compound  space group  case  functional  work function [eV]
MgMnSb2(001) slab  P4/nmm  -  ML-r2SCAN meta-GGA  4.89
Mg8PtIn2(015) slab  Immm  -  ML-r2SCAN meta-GGA  3.75
Zr2Cr3Fe(21-30) slab  P6_3mc  -  ML-r2SCAN meta-GGA  3.70
AlH2(110) slab  Fm-3m  -  ML-r2SCAN meta-GGA  3.79
Y3Pd4Ge4  Immm  (114) surface  ML-r2SCAN meta-GGA  3.94
Ti2CrO3(100) slab  Immm  -  ML-r2SCAN meta-GGA  2.98
Y3Cu4Si4(010) slab  Pmmn  -  ML-r2SCAN meta-GGA  3.81
SrIrZn2(001) slab  Cmcm  -  ML-r2SCAN meta-GGA  3.55
BePdAl(10-10) slab  P-62m  -  ML-r2SCAN meta-GGA  4.45
CaRh3P2(20-1) slab  C2/m  -  ML-r2SCAN meta-GGA  2.90
Ca34Mg5Ge5  P21  (101) surface  ML-DFT (PBEsol)  2.90
Th2O2Sn  Cmmm  (001) surface  ML-r2SCAN+rVV10  3.88